# Neural-network predictions for possibly hypothetical materials

Ga5Hf4Mg2 (Cmcm) | ML-r2SCAN | plasmonic figure of merit −ε′/ε″ at 633 nm 0.01
In3Ir2Y (P6/mmm) | ML-r2SCAN | plasmonic figure of merit −ε′/ε″ at 633 nm 0.12
Bi4Sc5 (I4/m) | ML-r2SCAN+rVV10 | plasmonic figure of merit −ε′/ε″ at 633 nm 0.00
Ga4La2Pd3 (Cmce) | ML-r2SCAN | plasmonic figure of merit −ε′/ε″ at 633 nm 0.30
GeSbTe2F (P4/nmm) | ML-r2SCAN+rVV10 | plasmonic figure of merit −ε′/ε″ at 633 nm 0.46
Al5CoFe4 (R-3m) | ML-r2SCAN | plasmonic figure of merit −ε′/ε″ at 633 nm 0.07
Hf3S6Sc (C2/m) | ML-r2SCAN+rVV10 | plasmonic figure of merit −ε′/ε″ at 633 nm 0.14
FMgOTi (P4/mmm) | ML-r2SCAN | plasmonic figure of merit −ε′/ε″ at 633 nm 0.60
AlBiGa2 (I4/mmm) | ML-r2SCAN+rVV10 | plasmonic figure of merit −ε′/ε″ at 633 nm 1.20
Al2ScY (P4/mmm) | ML-r2SCAN | plasmonic figure of merit −ε′/ε″ at 633 nm 0.05
B5In4 (Fmmm) | ML-r2SCAN | plasmonic figure of merit −ε′/ε″ at 633 nm 0.77
MgMo4W3 (P4/nbm) | ML-r2SCAN | plasmonic figure of merit −ε′/ε″ at 633 nm 0.02